Estimates for ideal, clean interfaces

formula & functional & remark & work of separation [J/m^2] \\
\hline
BaNbO3(100) on a ScNi2(111) substrate & surrogate r2SCAN+rVV10 & - & 2.61 \\
Pm-3m LaPd3(100) on Pm-3m LuMg(110) & surrogate r2SCAN+rVV10 & - & 4.07 \\
Pd(001) on HfO2(001) (baddeleyite structure) & surrogate r2SCAN+rVV10 & this method failed a lab check: a work of adhesion's change between two substrates & 1.45 \\
Fm-3m ThN(100) on P63mc MgTe(10-10) & surrogate r2SCAN+rVV10 & this method failed a lab check: work of separation & 0.88 \\
Zr(0001) on an IrO2(101) substrate & surrogate r2SCAN+rVV10 & - & 6.47 \\
Fm-3m Ir(111) on Pm-3m MgAu(110) & surrogate r2SCAN+rVV10 & - & 3.27 \\
NbAu2(10-11) on a BaO2(110) substrate & surrogate r2SCAN+rVV10 & this method failed a lab check: work of separation & 1.94 \\
Co2MnGe(111) on a WB2(0001) substrate & surrogate r2SCAN+rVV10 & - & 5.2 \\
CuAlS2(101) on a HfS2(0001) substrate & surrogate r2SCAN+rVV10 & - & 0.25 \\
Bi2Te3(0001) on a MgCl2(0001) substrate & surrogate r2SCAN+rVV10 & - & 0.18 \\
MnIr(110) on a MgCl2(0001) substrate & surrogate r2SCAN+rVV10 & this method failed a lab check: work of separation & 0.29 \\
cubic NbN(100) on a ZnSnP2(100) substrate & surrogate r2SCAN+rVV10 & this method failed a lab check: work of separation & 1.04 \\
P-3m1 Tm2O2S(0001) on P42/nmc ZrO2(101) & surrogate r2SCAN+rVV10 & - & 2.57 \\
SiC(110) [F-43m] on a tetragonal GeO2(101) substrate & surrogate r2SCAN+rVV10 & - & 3.3 \\
Nb(110) on an Al(110) substrate & surrogate r2SCAN+rVV10 & - & 3.66 \\
ErNiSb(110) on a BaBiO3(010) substrate & surrogate r2SCAN+rVV10 & - & 2.9 \\
PdGa(100) on a Zr2InN(10-10) substrate & surrogate r2SCAN+rVV10 & - & 1.82 \\
YGe(010) on a KErTe2(0001) substrate & surrogate r2SCAN+rVV10 & this method failed a lab check: work of separation & 0.48 \\
I41/amd YPO4(110) on P42/mnm NiF2(100) & surrogate r2SCAN+rVV10 & - & 1.84 \\
TlBiTe2(01-12) on a Li3Sb(111) substrate & surrogate r2SCAN+rVV10 & - & 0.57 \\
Pm-3m CuAu3(111) on P63/mmc LiNbO2(0001) & surrogate r2SCAN+rVV10 & this method failed a lab check: work of separation & 1.11 \\
CuAu(101) on a Sr3P4(100) substrate & surrogate r2SCAN+rVV10 & this method failed a lab check: work of separation & 1.64 \\
Fd-3m Ge(100) on R-3m MgB9N(10-11) & surrogate r2SCAN+rVV10 & - & 2.03 \\
GaAs(111)B on an Ag2BaSnS4(100) substrate & surrogate r2SCAN+rVV10 & - & 0.68 \\
LaPd3(111) on a V3Sn(100) substrate & surrogate r2SCAN+rVV10 & - & 2.94 \\
Pm-3m TiTc(110) on P42/mnm TiO2(100) & surrogate r2SCAN+rVV10 & this method failed a lab check: work of separation & 2.13 \\
ScTe(10-10) on a NiMnSb(111) substrate & surrogate r2SCAN+rVV10 & - & 1.2 \\
Fd-3m HfW2(100) on I4/mmm MoSi2(110) & surrogate r2SCAN+rVV10 & - & 4.47 \\
Pt3Ge(101) on a Mo5Ge3(110) substrate & surrogate r2SCAN+rVV10 & - & 3.84 \\
Sb(0001) coating on MgF2(100) (rutile type) & surrogate r2SCAN+rVV10 & this method failed a lab check: a work of adhesion's change between two substrates & 0.21 \\
P4/mmm TaRu(110) on Pnma Sr2Sn(101) & surrogate r2SCAN+rVV10 & this method failed a lab check: work of separation & 2.27 \\
Zr(0001) coating on Ti-ended Ti2AlN(0001) (211 MAX type) & surrogate r2SCAN+rVV10 & this method has passed no lab check, and failed one on pairs that react & 4.1 \\